{"formula": "LiGaGe", "sg": "F-43m", "xc": "ML-DFT (r2SCAN)", "average LO phonon energy [meV]": 33.0}
{"formula": "CaNa3O7PSi", "sg": "P21", "xc": "ML-DFT (r2SCAN)", "average LO phonon energy [meV]": 51.5}
{"formula": "Sr3CaZr4O12", "sg": "Pm", "xc": "ML-DFT (r2SCAN)", "average LO phonon energy [meV]": 73.1}
{"formula": "KCd2(BO3)F2", "sg": "R32", "xc": "ML-DFT (r2SCAN)", "average LO phonon energy [meV]": 38.9}
{"formula": "Cl3OSb", "sg": "P21/c", "xc": "ML-r2SCAN+rVV10 and r2SCAN", "average LO phonon energy [meV]": 30.0}
{"formula": "MgScON", "sg": "Pca21", "xc": "ML-DFT (r2SCAN)", "average LO phonon energy [meV]": 84.8}
{"formula": "CaF8SrZn2", "sg": "I-4", "xc": "ML-DFT (r2SCAN)", "average LO phonon energy [meV]": 39.3}
{"formula": "BaAlSiO4F", "sg": "C2/c", "xc": "ML-DFT (r2SCAN)", "average LO phonon energy [meV]": 48.7}
{"formula": "CsGeS4Sc", "sg": "P212121", "xc": "ML-r2SCAN+rVV10 and r2SCAN", "average LO phonon energy [meV]": 26.4}
{"formula": "LuPS4", "sg": "P21/c", "xc": "ML-r2SCAN+rVV10 and r2SCAN", "average LO phonon energy [meV]": 30.4}
{"formula": "MnS2Sc", "sg": "C2/m", "xc": "ML-DFT (r2SCAN)", "average LO phonon energy [meV]": 40.1}
{"formula": "LaNdO3", "sg": "Pnma", "xc": "ML-DFT (r2SCAN)", "average LO phonon energy [meV]": 57.0}
{"formula": "AsF3Ge3O4", "sg": "P1", "xc": "ML-DFT (r2SCAN)", "average LO phonon energy [meV]": 46.7}
{"formula": "La4O9Ra3", "sg": "R3", "xc": "ML-DFT (r2SCAN)", "average LO phonon energy [meV]": 49.9}
{"formula": "CaO5PtSm2", "sg": "P4/mbm", "xc": "ML-DFT (r2SCAN)", "average LO phonon energy [meV]": 47.7}
{"formula": "CGa2N2O2", "sg": "P-3m1", "xc": "ML-DFT (r2SCAN)", "average LO phonon energy [meV]": 65.8}